| compound | symmetry | method | estimated bandgap [eV] |
|---|---|---|---|
| Fe2Au9Sn | P4/mmm | ML-hybrid DFT (HSE06) | 0.00 |
| Na3SrLa2Nb3CdO14 | No. 2 | ML-hybrid DFT (HSE06) | 4.65 |
| AgIn2Se3Cl | R-3m | ML-hybrid DFT (HSE06) | 1.26 |
| Pa2N3Cl | No. 12 | ML-hybrid DFT (HSE06) | 2.91 |